Na4Sb4IrAu3 [P1, #1]
functional: ML-r2SCAN meta-GGA
shear wave velocity: 1.38 km/s

Ba3In2Se6 [C2/c]
functional: ML-r2SCAN+rVV10
shear wave velocity: 1.72 km/s

AlPd4Zr2Si3 [P-4m2, #115]
functional: ML-r2SCAN meta-GGA
shear wave velocity: 2.86 km/s

YIn [F-43m, #216]
functional: ML-r2SCAN+rVV10
shear wave velocity: 1.78 km/s